These calculated values have been blurred a little, so none is exact

Crystal & Symmetry & System & Functional & Remark & Result \\
\hline
monoclinic HfO2 & P21/c & 1NN complex of a single Lu atom replacing Hf with the F interstitial & approximate HSE06 & Lu_Hf–F_i can rearrange into a lower defect; F_i can rearrange into a lower defect & complex binding energy with E_F at the conduction band's bottom 0.29 eV \\
4H-SiC & - & Sc at a Si site paired with an O atom at an interstitial site & approximate HSE06 & - & binding energy with pair and constituents neutral 1.49 eV \\